Estimates for ideal, clean interfaces

| Formula | Functional | Remark | Separation work [J/m^2] |
|---|---|---|---|
| B2 NdHg(110)/orthorhombic CsO(010) stack | ML-predicted r2SCAN+rVV10 | this method failed a lab check: work of separation | 0.97 |